Rough figures, taken from calculations and perturbed at random

α-Al2O3, C_Al-Ge_Al by approximate HSE06 (remark: C_Al–Ge_Al(-4) can rearrange into a lower defect; C_Al–Ge_Al(-4) has rearranged away from the named sites; the host may rearrange around C_Al–Ge_Al(-4); C_Al–Ge_Al(-4) may not be converged; C_Al–Ge_Al(-6) has rearranged away from the named sites; some electrons of C_Al–Ge_Al(-6) may be the host's own; C_Al–Ge_Al(-6) may not be converged) → (4-/6-) transition level above the valence band 7.31 eV
AlN, Mg_Al-V_Al by approximate HSE06 (remark: Mg_Al–v_Al can rearrange into a lower defect) → (1-/2-) double acceptor level above the valence band 2.26 eV
HfZrO4 (space group No. 7), Al_Zr-W_Hf, alloy in an ordered configuration by approximate HSE06 → (1+/0) donor level above the valence band 2.8 eV
tetragonal rutile SnO2, V_O-V_O by approximate HSE06 (remark: v_O–v_O(+4) may not be converged) → (4+/2+) transition level above the valence band 1.66 eV
HfO2 (space group Pca21), Ta on Hf's site next to Y on Hf's site by approximate HSE06 (remark: some electrons of Ta_Hf–Y_Hf(-5) may be the host's own; Ta_Hf–Y_Hf(-5) may not be converged; some electrons of Ta_Hf–Y_Hf(-6) may be the host's own; Ta_Hf–Y_Hf(-6) may not be converged) → (5-/6-) transition level above the valence band 5.17 eV
ZnTe (space group F-43m), Al on Zn's site next to Al on Zn's site by approximate HSE06 → (2+/0) transition level above the valence band 1.78 eV
monoclinic ZrO2, N_O-Y_Zr by approximate HSE06 → (1+/2-) transition level above the valence band 2.24 eV
C (space group No. 227), N_C-V_C by approximate HSE06 → (1+/0) donor level above the valence band 0.8 eV
alpha-quartz SiO2 (space group P3221), C on O's site next to Zr on Si's site by approximate HSE06 (remark: the host may rearrange around C_O–Zr_Si(+1)) → (1+/0) donor level above the valence band 3.26 eV
BN (space group F-43m), C on N's site next to a vacancy of N by approximate HSE06 (remark: C_N–v_N can rearrange into a lower defect) → (1+/0) donor level above the valence band 1.8 eV
Si, V_Si-H_i by approximate HSE06 → (0/1-) acceptor level above the valence band 0.69 eV
GaN, As_N-Li_Ga by approximate HSE06 (remark: As_N–Li_Ga(+4) can rearrange into a lower defect; As_N–Li_Ga(+4) may not be converged; As_N–Li_Ga(+2) can rearrange into a lower defect; As_N–Li_Ga(+2) has rearranged away from the named sites; As_N–Li_Ga can rearrange into a lower defect; a lower state of As_N–Li_Ga(+4) may be missing) → (4+/2+) transition level above the valence band 0.3 eV
ZnO, Li_Zn-N_O by approximate HSE06 (remark: at or just beyond a band edge in HSE06) → (1-/2-) double acceptor level above the valence band 3.26 eV